Compound, Space group, Case, Method, Remark, Result
C4H11BCu2S2, P21/c, -, ML-r2SCAN+rVV10, -, hole mass 5 m_e
MoTaMg2O6, Fm-3m, -, ML-r2SCAN meta-GGA, -, formation energy -2.6 eV/atom
a-W20.7B10.6O50.1N18.5, -, -, ML-r2SCAN with HSE06's shift, a learned potential made the glass; this method failed a lab check, predicted Tauc gap 3.4 eV
amorphous La48Al36As16 oxide, -, -, ML-r2SCAN meta-GGA, a learned potential made the glass, formation energy -3.3 eV/atom
GaAgTeS, I2_12_12_1, -, ML-r2SCAN meta-GGA, -, bulk modulus 55 GPa
K2HfB2O6, R-3m, at a temperature of 300 K, ML-r2SCAN meta-GGA, -, isotopically pure lattice thermal conductivity 3.1 W/(m K)
ZrSmO2N(010) surface, Pmn2_1, -, ML-r2SCAN meta-GGA, 4f levels left out, ionization energy 5.1 eV
hexagonal NdGa2(10-11) covered by tetragonal In(001), -, -, ML-r2SCAN+rVV10, this method failed a lab check, work of separation 1.5 J/m²